Properties predicted by machine learning for real and hypothetical materials (not simulated directly)

[ML-r2SCAN] orthorhombic Cu3 Ga4 Hf2 [Cmce]: unscreened plasma frequency = 3.79 eV
[ML-r2SCAN] tetragonal Cr3 Rh4 Ta1 [I4/mmm]: bulk modulus K = 204 GPa
[ML-r2SCAN+U] LiVF3 [R3c]: electron band mass = 0.65 mₑ
[ML-r2SCAN] tetragonal In5 Ni2 Ti1 [I4/mmm]: heat of formation = -0.13 eV atom⁻¹
[ML-r2SCAN] Zn16PtSi15O48 [P1]: ε_s = 6.7
[ML-r2SCAN with HSE06's shift] Si0.42B0.39Ta0.19O1.527N0.249 glass (remark: a learned potential made the glass; this method failed a lab check): predicted Tauc optical gap = 4.49 eV
[ML-r2SCAN] cubic Fe1 P3 [Im-3], P/Fe site exchange, charge: 0: antisite pair formation energy (nearby sites) = 4.00 eV
[ML-r2SCAN] YSc7Ag4Au4O16 [P-1], (101) surface: surface energy σ = 0.91 J/m²
[ML-r2SCAN+rVV10] MnB4O2H4Cl2 (2L) (remark: this method failed a lab check): reversible work of separation per unit interface area = 0.212 J/m²
[ML-r2SCAN] tetragonal Ba2 N1 Zn1 [P4/mmm]: bulk modulus K = 36.1 GPa
[ML-r2SCAN+rVV10] bilayer LiClO2 (remark: this method failed a lab check): reversible work of separation per unit interface area = 0.285 J/m²
[ML-HSE06] monoclinic Be3 Ga2 N4 [C2/c], Ga_Be defect (remark: further charges may be stable): trap level E_t − E_v (+/0) = 3.82 eV
[ML-r2SCAN+rVV10] VSe2/monolayer ZrSe3 contact: ideal work of separation (unrelaxed) = 0.30 J/m²
[ML-r2SCAN] Si14Ge6Mo9Pd5 [P-6]: predicted band gap = 0.00 eV
[ML-r2SCAN] Mg2Pt3Zn [P-3m1]: heat of formation = -0.80 eV atom⁻¹
[ML-r2SCAN] monoclinic Ca1 O4 W1 [P2/c], calculated at 300 K: isotopically pure lattice thermal conductivity = 3.04 W/(m K)